Compound & Space group & Case & Functional & Solution enthalpy referenced to the pure solute element [eV] \\
\hline
Ti & No. 194 & dilute Zn solute & ML-r2SCAN & -0.25 \\
Cr & Im-3m & dilute Si solute & ML-r2SCAN & -0.51 \\
Ir & Fm-3m & dilute Mg solute & ML-r2SCAN & -0.77 \\
Ca & Im-3m & dilute Fe solute & ML-r2SCAN & 1.30 \\
Au & No. 139 & dilute In solute & ML-r2SCAN & -0.61 \\
body-centered tetragonal In & - & dilute Nb solute & ML-r2SCAN & 1.20 \\
Zr & No. 191 & dilute Cu solute & ML-r2SCAN & 0.56 \\
Sn & No. 141 & dilute Mg solute & ML-r2SCAN & 0.01 \\
Cu & No. 225 & dilute W solute & ML-r2SCAN & 2.58 \\